A fitted model's guesses for possibly hypothetical materials (not first-principles results).

ML-r2SCAN run on zircon (ZrSiO4), (100) slab, from the bulk band edges finished: ionization potential = 8.19 eV